Learned estimates of DFT results for known or invented materials (not simulated directly):

With ML-r²SCAN+rVV10 with HSE06 band edges, we obtain for Fm-3m LiBr(100) on Pnna SnWO4(010) a hole barrier from LiBr into SnWO₄ of -1.34 eV.

Calculations on glassy 52.9GeO₂-23.5La₂O₃-23.5Ta₂O₅ (mol%) with ML-r²SCAN (remark: a learned potential made the glass) yield a formation energy per atom (ΔE_f) of -2.92 eV/atom.

With ML-r²SCAN, we obtain for Eu₂LuSc₂Ge₃ (space group Cmcm) an E_form of -0.79 eV/atom.

Calculations on Nb₃Al₃FeOF₂₅ (space group C2/c) with ML-r²SCAN (remark: without LO-TO splitting) yield a highest optical phonon frequency at Γ of 859 cm^-1.

With ML-r²SCAN+rVV10, we obtain for Ta₂CS₂ in bilayer form (remark: this method failed a lab check) a work of separation W_sep of 0.385 J/m2.

With ML-r²SCAN+rVV10 with HSE06 band edges, we obtain for a selenium-site vacancy in PbSe (space group Cmcm) (optimal growth conditions for forming the defect) (remark: further charges may be stable) an E_form (E_F at midgap) of 0.64 eV.

With ML-HSEsol, we obtain for chalcopyrite MgSiSb₂ (remark: without LO-TO splitting) a highest optical phonon frequency at Γ of 354 cm^-1.

With an ML model of a dielectric-dependent hybrid + spin-orbit coupling, we obtain for the interface of β-Ga₁.₅Al₀.₅O₃ with β-AlGa₀.₅In₀.₅O₃, coherently strained to (010)-oriented β-In₀.₂₅Ga₁.₇₅O₃ (remark: this method failed a lab check) a hole barrier from β-Al₀.₅Ga₁.₅O₃ into β-AlIn₀.₅Ga₀.₅O₃ of 0.16 eV.

Calculations on CuSiTe (space group P3̄m1) with ML-r²SCAN+rVV10 yield a K_0 of 44.5 GPa.

Calculations on amorphous Al44Hf30Zr26 oxide with ML-r²SCAN (remark: a learned potential made the glass) yield a zero-frequency dielectric constant of 15.8.

Calculations on the Pt(111)/PtS(112) interface with ML-r²SCAN+rVV10 with HSE06 band edges (remark: this method failed a lab check) yield a barrier height Φ_Bn of 0.82 eV.

With ML-RPBE, we obtain for the (11-23) surface of ZnFe2Co2Os4Rh6 (space group R-3m) an adsorption energy of OH calculated with the RPBE functional of -0.20 eV.

Calculations on Cs₃Ag₂AuBi₂ (space group C2/m) with ML-r²SCAN yield an estimated E_gap of 1.34 eV.

Calculations on Mg₆Pd₅HfCl₃₆ (space group P321) with ML-HSEsol yield an estimated E_gap of 2.54 eV.

Calculations on Al3La on amorphous Al2O3 with ML-r²SCAN (remark: a learned potential made the glass; this method failed a lab check) yield a Φ_m,eff of 3.48 eV.

Calculations on the (010) surface of Y3ScS6 (space group P21/m) (from the bulk band edges) with ML-r²SCAN+rVV10 yield an ionisation energy of 5.99 eV.

Calculations on the interface of AlSb₀.₈₇₅As₀.₁₂₅ with CdTe₀.₁₂₅Se₀.₈₇₅, coherently strained to (001)-oriented GaSb with ML-HSE06 + spin-orbit coupling (remark: this method failed a lab check) yield a hole barrier from AlAs₀.₁₂₅Sb₀.₈₇₅ into CdSe₀.₈₇₅Te₀.₁₂₅ of 0.89 eV.

With ML-HSE, we obtain for the (0001) Cu₄Ge₃O₈ surface (space group R3̄m) (from the bulk band edges) an ionisation energy of 5.32 eV.

Calculations on the (111̄) SrScSiBO₆ surface (space group P2₁/c) (from the bulk band edges) with ML-HSE yield an ionisation energy of 7.68 eV.

With ML-HSE, we obtain for Ta₂CuAu (space group R3̄m) an estimated E_gap of 0.00 eV.

With ML-r²SCAN with HSE06's shift, we obtain for glassy 79.5SnO₂-8.8B₂O₃-8.2In₂O₃-3.5ZnO (mol%) (remark: a learned potential made the glass; this method failed a lab check) an estimated Tauc band gap of 2.46 eV.

Calculations on RaPtH3 (space group C2/c) with ML-r²SCAN yield an E_form of -0.57 eV/atom.

With ML-r²SCAN+rVV10 with HSE06 band edges, we obtain for Cu(001) on ScPO4(100) (zircon structure) a barrier height Φ_Bn of 1.96 eV.

Calculations on amorphous Al37Si25Fe20Sr18 oxide with ML-r²SCAN with HSE06's shift (remark: a learned potential made the glass; this method failed a lab check) yield an estimated Tauc band gap of 4.70 eV.

Calculations on the (001) ZrVZn surface (space group P4/nmm) with an ML model of the study of adsorption in HSE06 (starting from r²SCAN's structures) yield an E_ad of Cl using HSE06 of -2.54 eV.

Calculations on the (210) surface of BiPO4 (space group Pmn21) (from the bulk band edges) with ML-r²SCAN+rVV10 yield an ionisation energy of 7.59 eV.

With ML-r²SCAN+rVV10, we obtain for glassy Ge₃₆Sb₃Te₃₈Se₂₃ (remark: a learned potential made the glass) an elastic modulus of 22.3 GPa.

Calculations on MnSnTeO₆ (space group P1) (for T = 300 K) with ML-r²SCAN+U yield a lattice thermal conductivity κ_pure of isotopically pure material of 9.8 W/(m K).

With ML-r²SCAN+rVV10, without spin-orbit coupling, over all directions, we obtain for MgZnTe₂ (space group Pmn2₁) an electron effective mass m* of 0.183 m_e.

With ML-r²SCAN, we obtain for V3W on amorphous SiO2 (remark: a learned potential made the glass) an unrelaxed W_ad of 2.49 J/m2.

Calculations on amorphous SiO₂/HfO₂ with a mixed-oxide dipole layer (75% Yb, 25% Ga) with ML-r²SCAN (remark: a learned potential made the glass; this method failed a lab check; the HfO2 is largely crystalline) yield a change in threshold voltage of -0.182 V.

Calculations on the (100) Ba₂Te₃ surface (space group I4₁md) with ML-r²SCAN+rVV10 yield an ionisation energy of 4.31 eV.